Machine-learning estimates, not calculations

According to ML-estimated r²SCAN+rVV10, CrSi2-type NbGe2(10-11)/cubic LaRu2(111) has a work of separation of 3.1 J m⁻².

According to ML-estimated r²SCAN+rVV10, rhombohedral B13C2(0001)/cubic CoSi2(111) has a work of separation of 3.28 J m⁻².

According to ML-estimated r²SCAN+rVV10, Fm-3m HoAs(100) on Pm-3m ZrRh3(111) has a work of separation of 2.63 J m⁻².

At the ML-estimated r²SCAN+rVV10 level, I4/mmm Hf3Te2(001) on Fm-3m Cu(100) shows a work of separation of 1.06 J m⁻².

According to ML-estimated r²SCAN+rVV10, tetragonal Pt3Ge(101)/hexagonal NbSi2(10-10) has a work of separation of 3.61 J m⁻².

At the ML-estimated r²SCAN+rVV10 level, Fd-3m PrMg2(111) on Pmmn Cu3Sn(100) shows a work of separation of 2.13 J m⁻².

According to ML-estimated r²SCAN+rVV10, Pnnm PtGe2(110) on P4/nmm SnO(001) (remark: this method failed a lab check: work of separation) has a work of separation of 0.44 J m⁻².

At the ML-estimated r²SCAN+rVV10 level, wolframite-type ZnWO4(010)/orthorhombic Li2PdO2(011) shows a work of separation of 0.88 J m⁻².